# Learned estimates of DFT results for materials that may not exist

Ca3Fe3NbSi2O14 (P321)
functional: ML-r²SCAN+U and HSE06
effective g33 along the optimum direction: 58 mV m/N

Bi2CuRhO6 (P4/mmm)
functional: ML-r²SCAN+U
spin polarization of the density of states at the Fermi level: -19 %

SrHf3FeGe8 (P21/m)
functional: ML-r2SCAN
R(650 nm): 53.6 %

NdVO4 (I41/amd)
functional: ML-r2SCAN
energy of zero-point lattice vibrations: 70.6 meV atom⁻¹